| Compound | Space group | Functional | Sunlight absorbed by an opaque piece [%] |
|---|---|---|---|
| Zn2FePd2 | C2/c | ML-r²SCAN | 35.9 |
| Pd4Ba3Ge4 | I-43m | ML-r²SCAN | 48.1 |
| ThMn2Ge2 | I4/mmm | ML-r²SCAN | 49.2 |
| GaRh2YSm | Amm2 | ML-r²SCAN | 41.7 |